Every entry in this file is a machine-learned estimate of what the listed functional would return, not a calculated or measured result. Some random noise has been added.

The ML-r2SCAN+rVV10 value of the work of separation (relaxed, with the impurity staying on whichever surface gives the lower energy) for the Ag(001)/Ta-ended Ta2AlC(0001) (211 MAX structure) boundary decorated with 9.2 H atoms per square nanometre (remark: this method has passed no lab check, and failed one on pairs that react) is about 1.8 J/m².
Method: ML-r2SCAN+rVV10; property: separation energy per unit area (after relaxation, impurity kept on the side that minimizes the energy); structure: Zn(0001) on TiO2(110) (rutile structure) with 5.2 O atoms per square nanometre where the two meet (remark: this method failed a lab check: a work of adhesion's change between two substrates); value: 1.2 J/m².
The ML-r2SCAN separation energy per unit area (after relaxation, impurity kept on the side that minimizes the energy) for Ir(111)/ZrO2(001) (baddeleyite structure) with Cr at 1/2 monolayer coverage between film and substrate (remark: not checked against measurements) is 2.13 J/m2.
Note that the ML-r2SCAN relaxed adhesion energy (work per area to split the interface, minimized over which surface keeps the impurity) for B-ended VB2(0001) (aluminium diboride structure) covered first with 1 ML of H and then with Ag(111) (remark: not checked against measurements) is 0.4 J/m².
For the interface between Ni(001) and polar orthorhombic hafnia-type ZrO2(100) containing a sheet density of 1.2e15 N atoms per cm² (remark: this method failed a lab check: a work of adhesion's change between two substrates), the relaxed separation work (lower of the values for leaving the impurity on the film or on the substrate) at the ML-r2SCAN+rVV10 level of theory is about 0.4 J/m².
Checked the ML-r2SCAN separation energy per unit area (after relaxation, impurity kept on the side that minimizes the energy) for Ir(001) on Li2CO3(001) (zabuyelite structure) with 9.7e14 atoms/cm² of C trapped beneath the film (remark: not checked against measurements) and got 0.1 J/m2.
